Surrogate-model predictions

- InGaZnO4 in P2/m, O on Ga's site next to Si on Ga's site, an ordered alloy: ML-HSE06 hybrid DFT (remark: shallow levels aren't counted) transition level above valence band (+3/+2) 0.25 eV
- monoclinic hafnium(IV) oxide in P2_1/c, pair made of a Li interstitial defect and Hf-site Nb: ML-estimated HSE06 hybrid DFT binding energy (positive if they attract) (between neutral defects) 1.45 eV